Predictions of a model fitted to DFT for real and hypothetical materials (not calculations).

Lu2Zn2O7 [P-1] by ML-r²SCAN+U and HSE06 => low-frequency dielectric constant 11